Estimates for ideal, clean interfaces

{"formula": "tetragonal BaTiO₃(210)/CaMg₂Sb₂(0001) junction", "xc": "ML-estimated r²SCAN+rVV10", "work of separation W_sep [J m-2]": 1.27}
{"formula": "cubic ZrO₂(110)/B₆O(011̄2) junction", "xc": "ML-estimated r²SCAN+rVV10", "work of separation W_sep [J m-2]": 2.75}
{"formula": "Ta(110) coating on Nb-terminated aluminium diboride-structured NbB₂(0001)", "xc": "ML-estimated r²SCAN+rVV10", "remark": "this method has passed no lab check, and failed one on pairs that react", "work of separation W_sep [J m-2]": 5.57}
{"formula": "Hf₃Te₂(001)/BaTiF₆(101̄0) junction", "xc": "ML-estimated r²SCAN+rVV10", "remark": "this method failed a lab check: work of separation", "work of separation W_sep [J m-2]": 0.22}